Learned estimates of DFT results

formula; symmetry; case; theory; remark; result
melt-quenched amorphous Si–C–N–H (21 at.% Si, 29 at.% C, 28 at.% N and 22 at.% H, mass density 2.571 g cm⁻³); -; -; ML-r2SCAN+rVV10; a learned potential made the glass; Young's modulus E 200 GPa
PaK6Se3S5; R3; -; ML-DFT (r2SCAN); -; ε∞ (r2SCAN) 3.75
Au2CdO4; C2/m; -; ML-hybrid DFT (HSE06); -; predicted band gap Eg 2.26 eV
Ba3La3Si2SnSb; Fmmm; -; ML-DFT (r2SCAN); -; free-carrier plasma frequency 0.81 eV
Cs3RbCu3Au3S5; R32; -; ML-r2SCAN+rVV10; -; K0 18.9 GPa
Y3Zr3CuTe2(11-21) slab; P-62m; -; ML-DFT (r2SCAN); -; workfunction 3.34 eV
Y2V3Sc4; P2_1/c; V–Y antisite pair, charge: 0; ML-DFT (r2SCAN); -; ΔE for site exchange of a nearby atom pair 1.37 eV
Lu12GaCoI4; P-62m; -; ML-DFT (r2SCAN); -; K0 53 GPa
Im-3m Ta(110) on P2/c ScTaO4(010); -; -; ML-r2SCAN+rVV10 with HSE06 band edges; this method failed a lab check; φBn 1.19 eV
Ca4CuMn2O9; P1; -; ML-hybrid DFT (HSE06); -; predicted band gap Eg 3.25 eV
LiAlAs2S7; P2_1/c; -; ML-DFT (r2SCAN); -; predicted band gap Eg 2.27 eV
Na7Zr2Al7Se14S; P-3m1; -; ML-hybrid DFT (HSE06); -; predicted band gap Eg 0.74 eV
LiHgPS4; I-4; (110) surface, from the bulk band edges; ML-DFT (r2SCAN); -; ionization potential (IP) 6.57 eV
Cu2B2Te3Se; C2; -; ML-r2SCANh; -; optical dielectric constant 9.6
silver(001)/lithium tantalate (11−20) (lithium niobate structure); -; -; ML-r2SCAN+rVV10; this method failed a lab check; ideal work of separation (W_sep) 0.73 J m⁻²
PdZr2Te4(110) slab; C2/m; -; ML-RPBE; -; DFT-RPBE adsorption energy E_ads of H 0.32 eV
HfSn3O8; Immm; -; ML-DFT (r2SCAN); -; isotope-pure κph at T = 300 K, averaged over directions (BTE, r2SCAN) 29.5 W/mK
β-Al1.25Ga0.75O3/β-In0.25Ga1.75O3 heterostructure on β-In0.25Ga1.75O3(−201); -; -; an ML model of a dielectric-dependent hybrid + spin-orbit coupling; this method failed a lab check; electron barrier from β-Al1.25Ga0.75O3 into β-In0.25Ga1.75O3 -1.00 eV
Na2SrGeNb2(PO4)6; C2/c; -; ML-DFT (r2SCAN); -; K0 62 GPa
Hf2Rh2Ga3; Cmcm; -; ML-DFT (r2SCAN); -; free-carrier plasma frequency 3.26 eV
Y2S3; Pnma; temperature: 300 K; ML-r2SCAN+rVV10; -; isotopically pure lattice thermal conductivity 3.5 W/mK
melt-quenched amorphous Hf0.79Si0.14Al0.07O1.965; -; -; ML-r2SCAN with HSE06's shift; "a learned potential made the glass; this method failed a lab check"; predicted Tauc-plot optical bandgap 5.64 eV
I4/mcm KN3(100) on C2/m MnPS3(001); -; -; ML-r2SCAN+rVV10 with HSE06 band edges; -; hole barrier from KN3 into MnPS3 0.59 eV
PtTe2 on ZnS(110); -; -; ML-DFT (r2SCAN); -; specific interface energy γi 0.77 J m⁻²